# ML estimates for known or invented materials

Calculations on triclinic C$_{18}$As$_{20}$N$_{2}$NiO$_{4}$ in No. 2 with ML-r2SCAN+rVV10 shifted to the HSE06 gap yield a photon energy at which the direct absorption coefficient reaches 1 μm⁻¹ of 1.7 eV.

With ML-r2SCAN+rVV10, we obtain for rhombohedral Cs$_{7}$BaY$_{9}$SnSe$_{20}$ in No. 166 a max. phononic bandgap width of 4 cm-1.